{"compound": "Ti5Cr", "space_group": "P4/mmm, #123", "method": "ML-r2SCAN", "bulk elastic modulus [GPa]": 105}
{"compound": "R-3m PtCoO2(0001)/P4mm PbTiO3(100) contact", "method": "ML-r²SCAN+rVV10 with HSE06 band edges", "remark": "this method failed a lab check", "φ_Bn [eV]": 0.73}
{"compound": "Sr0.5Pb0.5Zr0.5Sn0.5O3/KNb0.5Sb0.5O3 interface (substrate: SrTiO3(001))", "method": "an ML model of a dielectric-dependent hybrid + SOC", "remark": "this method failed a lab check", "VBO (Sr0.5Pb0.5Zr0.5Sn0.5O3 − KNb0.5Sb0.5O3) [eV]": 1.26}
{"compound": "ZnSO4", "space_group": "Pnma, #62", "system": "(210) face, from the bulk band edges", "method": "ML-r2SCAN", "E_vac − E_VBM [eV]": 8.45}
{"compound": "Cr2MnGeN", "space_group": "Pmma", "method": "ML-r2SCAN", "rigidity modulus [GPa]": 71}
{"compound": "LuAgSe2", "space_group": "P2_12_12_1, #19", "method": "ML-r²SCAN+rVV10", "predicted E_g [eV]": 1.56}
{"compound": "Mn3AlIrPt3", "space_group": "P4/mmm, #123", "method": "ML-r²SCAN, quasi-harmonic to first order", "r²SCAN orientation-averaged coefficient of linear thermal expansion at room temperature [ppm/K]": 10.0}
{"compound": "Be7Cu15C8", "space_group": "R32", "method": "ML-r²SCAN+rVV10", "predicted E_g [eV]": 0.00}